Estimates, from a fitted model

# ML-estimated mean atomic volume [Å³]; ML-estimated ΔH_f [eV/atom]; ML-estimated Debye characteristic temperature [K]
CsK₂BiP₂O₈: 16.48 -2.3 288
C8H7FB3O3: 10.12 -0.61 339
Na2Cu5WS3O19: 12.25 -1.5 379
H₂I: 23.0 -0.03 117
PI₅ (phosphorus pentaiodide): 41.4 -0.08 97.0
Na0.97Cs0.03GaTe2: 29.3 -0.72 163
Ba₁.₇₂₄H₂.₄₄₇I₀.₆Cl₀.₄: 23.2 -1.2 214
YH₅S₂O₈: 10.86 -1.6 345
Na4Dy3Bi6Cl3O14: 17.37 -2.1 245
AsSe₃N₂F₁₅: 15.36 -1.6 177
Er₆Fe₃Ge₆Ru₅: 17.69 -0.68 290
H₈O₂S₂Cl₃BrP₄: 17.56 -0.54 192
CoH₄I₂O₈: 11.75 -0.76 281
Lu4As6O21: 12.28 -2.4 448
Nb₂S (C2/m, #12): 17.19 -0.76 365
CaGeRb: 35.0 -0.46 205
TeS₃: 25.9 0.00 175
ScGa8Co4: 14.21 -0.39 392
Ba5Ru2IS9: 27.5 -1.6 211
Na₂BaH₂I₄O (Pbam, #55): 28.8 -1.5 135
Sr₂GeO₄ (strontium orthogermanate): 15.02 -2.9 401
LuCo₃Si: 13.60 -0.52 377
As₇HO₂₄Ta₂Tl₂: 15.04 -1.7 298
K4Al23: 22.0 -0.05 395